ML-DFT (r2SCAN) predicts that U3V17Ga2Cu3Ni3 (Pmmm) has a modulus of rigidity (G) of 74 GPa.
an ML model of a dielectric-dependent hybrid with spin–orbit coupling gives the β-Ga1.75Al0.25O3/β-In0.5Al0.5GaO3 interface, strained to β-In0.25Ga1.75O3 (010) (remark: this method failed a lab check) a VBO (β-Al0.25Ga1.75O3 − β-Al0.5In0.5GaO3) of -0.13 eV.
ML-DFT (r2SCAN) gives the a-SiO2/a-HfO2 heterostructure with a ternary oxide interlayer of 50 cation% In and 50 cation% Mg (remark: a learned potential made the glass; this method failed a lab check; the HfO2 is largely crystalline) a threshold voltage shift ΔVth of -0.270 V.
ML-r²SCAN+rVV10 predicts that (Sc2O3)0.341(ZrO2)0.42(La2O3)0.109(MgO)0.13 glass (remark: a learned potential made the glass) has a mass density of 4.81 g/cm3.
ML-HSE06 on a learned potential's paths predicts that oxygen vacancy hopping in Nd2Sc4C6N12O3 (C2/c) (ion charge: -2, path: the easiest) has a barrier height for migration of 1.54 eV.
ML-DFT (r2SCAN) predicts that MnS (P63/mmc) has a mean linear CTE at 300 K of 15.1 10⁻⁶/K.
ML-DFT (r2SCAN) predicts that the (100) surface of Ca5ScB2PN8 (I-4) has an ionization potential (IP) of 2.93 eV.
ML-r²SCAN+rVV10 gives GaWSe3 (11-20) (P3) an ionization potential (IP) of 5.15 eV.
ML-r²SCAN with HSE06 band edges predicts that ScNiGa2 on AlGaN2(0001) (remark: this method failed a lab check) has a Schottky barrier height for electrons of 1.72 eV.
ML-r²SCAN+rVV10 predicts that the (101) surface of AgCu2TaSe4 (P-42m) (from the bulk band edges) has an ionization potential (IP) of 5.22 eV.
ML-DFT (r2SCAN) gives a single Sm ↔ O site swap in X1-Sm2SiO5 (charge: 0) an antisite pair formation energy (nearby sites) of 9.71 eV.
ML-r²SCAN+rVV10 gives P17H13FO2 (P63/m) a hole effective mass mp* of 4.5 m_0.